Estimates for ideal, clean interfaces

compound  theory  remark  work of separation W$_{sep}$ [J/m2]
tetragonal HfO$_2$ (001) on Y$_2$Ti$_2$O$_7$ (100)  ML-predicted r2SCAN+rVV10  -  2.1
P63/mcm Zr5Ge3(10-10) on P31c Si3N4(10-10)  ML-predicted r2SCAN+rVV10  this method failed a lab check: work of separation  3.81
Fe (110) deposited on NiSi (111) (MnP type)  ML-predicted r2SCAN+rVV10  this method has passed no lab check, and failed one on pairs that react  4.07
Fm-3m Cu(110) on Pmc21 AlInN2(010) [wurtzite (10-10)]  ML-predicted r2SCAN+rVV10  this method failed a lab check: work of separation  2.32
Ti$_3$AlN (100) on AgLaOS (102)  ML-predicted r2SCAN+rVV10  this method failed a lab check: work of separation  2.06
Pm-3m TmMg(100) on Pm-3m PdCu3(100)  ML-predicted r2SCAN+rVV10  -  3.63
Imm2 Cu2GeTe3(101) on P63/mmc Ta3AlC2(0001)  ML-predicted r2SCAN+rVV10  -  2.79
FeCo (110) on Pr$_2$O$_2$Te (101)  ML-predicted r2SCAN+rVV10  this method failed a lab check: work of separation  1.36
Bi$_2$Te$_2$S (0001) on ZnSb (001)  ML-predicted r2SCAN+rVV10  -  0.25
W$_2$B (101) on Sc$_2$Si$_2$O$_7$ (110)  ML-predicted r2SCAN+rVV10  this method failed a lab check: work of separation  1.46
CoGa (111) on Zr$_2$InN (0001)  ML-predicted r2SCAN+rVV10  -  4.66
ZrC (100) on BaNbO$_3$ (110)  ML-predicted r2SCAN+rVV10  -  1.69
ThNi$_2$ (10-10) on Hf$_3$Al$_3$C$_5$ (0001)  ML-predicted r2SCAN+rVV10  -  3.83
KLaO$_2$ (10-14) on GaP (100)  ML-predicted r2SCAN+rVV10  -  1.26
TiGa$_3$ (112) on Rh (110)  ML-predicted r2SCAN+rVV10  -  4.4
bcc W (110) on ScGe (010)  ML-predicted r2SCAN+rVV10  -  3.18